Estimated by a model fitted to DFT

| Formula | Symmetry | Case | Theory | Result |
|---|---|---|---|---|
| zinc-blende GaAs | F-43m | Ni substituting for Ga next to substitutional Mg on the Ga site | surrogate HSE06 | binding energy with the Fermi level at mid-gap -0.24 eV |
| monoclinic HfO2 | - | single Li interstitial immediately neighbouring interstitial F | ML-predicted HSE06 | equilibrium binding energy at the conduction band's bottom 0.16 eV |
| CaF2 | Fm-3m | Cl on F's site next to interstitial vanadium (V, which isn't a vacancy) | surrogate DFT-HSE06 | pair binding energy for E_F = E_v + E_g/2 (positive means attraction) 0.31 eV |
| monoclinic ZrO2 | - | As at a site normally held by Zr and a single O vacancy on neighbouring sites | ML-HSE06 | binding energy for As_Zr(-1) + v_O(+2) → As_Zr–v_O(+1) 1.5 eV |
| alpha-Al2O3 | R-3c | Hf substituting for Al with the Be interstitial as its nearest neighbour | estimated HSE06 | binding energy (attraction positive) for Hf_Al(0) + Be_i(0) → Hf_Al–Be_i(0) 1.51 eV |
| diamond-cubic Ge | Fd-3m | chromium interstitial next to interstitial lithium | surrogate HSE06 | binding energy (positive if they attract) (Cr_i(0) + Li_i(+1) → Cr_i–Li_i(+1)) 0.41 eV |
| zinc-blende InP | - | Sc on In's site next to Te on P's site | ML-HSE06 | complex binding energy, Sc_In(0) + Te_P(+1) → Sc_In–Te_P(+1) 0.08 eV |
| monoclinic Ga2O3 | - | Mn_Ga substitution paired with titanium replacing a gallium atom | estimated HSE06 | fixed-charge binding energy for Mn_Ga(+2) + Ti_Ga(+1) → Mn_Ga–Ti_Ga(+3) -0.67 eV |
| zinc-blende ZnTe | - | H in interstitial configuration [+1] | estimated r2SCAN | migration enthalpy 0.5 eV |
| α-quartz SiO2 | - | I_int [+1] | ML-estimated r2SCAN | hopping barrier for long-range diffusion 0.55 eV |
| c-In2O3 | - | nearest-neighbour pair of a single S atom replacing O and the In vacancy | ML-predicted HSE06 | neutral complex dissociation energy 3.33 eV |
| cuprite Cu2O | - | 1NN complex of an extra F atom between lattice sites with As on the O sublattice | ML-HSE06 | binding energy at E_F = the valence band's top 1.69 eV |
| tungstenite (WS2) | P63/mmc | 1NN complex of a single Ta atom replacing W with substitutional Lu on the W site | ML-estimated HSE06 | equilibrium binding energy at the conduction band's bottom -0.63 eV |
| 4H-SiC | - | single Mg atom replacing Si next to substitutional B on the C site | estimated HSE06 | binding energy (positive if they attract) (B_C(+1) + Mg_Si(+1) → B_C–Mg_Si(+2)) 1.53 eV |
| rhombohedral LaAlO3 | - | O on La's site next to Y on La's site | estimated HSE06 | binding energy (positive if they attract) (O_La(-4) + Y_La(0) → O_La–Y_La(-4)) 0.32 eV |
| silicon | - | Al_Si-Ta_Si pair | estimated HSE06 | binding energy when E_F lies at the valence band's top 0.68 eV |